Within ML-r²SCAN+U+rVV10 and HSE06, the silver gallium vanadium oxide AgGaV2O7 (P-1) is found to have an electronic permittivity of 4.46.